Task: estimate the ML-hybrid DFT (HSE06) result for GaCrS3 in C2/m.
Answer: electronic permittivity 6.86

Q: What does ML-DFT (r2SCAN) give for ordered Sn0.5Ge0.5P2 in Pbam, no. 55?
A: The electronic permittivity by r2SCAN is 10.5.

Task: estimate the ML-DFT (r2SCAN) result for NaPrSiS4 in P2_1, no. 4.
Answer: electronic permittivity by r2SCAN 4.68

Q: What does ML-DFT (r2SCAN) give for Rb3TaO4 in Pnma, no. 62?
A: The electronic permittivity is 2.60.

Task: estimate the ML-hybrid DFT (HSE06) result for BaSrP2O7 in P21/c.
Answer: electronic permittivity 2.58

Task: estimate the ML-hybrid DFT (HSE06) result for LiNd(CN2)2 in P2_1/m, no. 11.
Answer: electronic permittivity 3.84

Task: estimate the ML-hybrid DFT (HSE06) result for Bi2Se2S in R3m, no. 160.
Answer: electronic permittivity 13.8

Q: What does ML-r²SCAN and r²SCAN+rVV10 give for Cs3Ac2Zn3InTe9 in Cmcm?
A: The electronic permittivity is 6.21.

Task: estimate the ML-hybrid DFT (HSE06) result for CdP2O6 in Cc, no. 9.
Answer: electronic permittivity 2.54

Q: What does ML-DFT (r2SCAN) give for CaHfGeO5 in P-1, no. 2?
A: The electronic permittivity by r2SCAN is 3.57.

Q: What does ML-DFT (r2SCAN) give for Sc2O2(TeO3) in Aem2?
A: The electronic permittivity is 4.19.

Q: What does ML-hybrid DFT (HSE06) give for Nd2Sc4Ge3O15 in P2_1, no. 4?
A: The electronic permittivity is 3.68.

Q: What does ML-hybrid DFT (HSE06) give for SrVO2(AsO4) in P2_1/c, no. 14?
A: The electronic permittivity is 3.43.

Task: estimate the ML-DFT (r2SCAN) result for SrAlF5 in P2_12_12_1, no. 19.
Answer: electronic permittivity by r2SCAN 2.09

Task: estimate the ML-hybrid DFT (HSE06) result for Mg25Al2O28 in R-3m, no. 166.
Answer: electronic permittivity 2.89

Q: What does ML-r²SCAN+U and HSE06 give for SrNiF6 in R-3, no. 148?
A: The electronic permittivity is 2.59.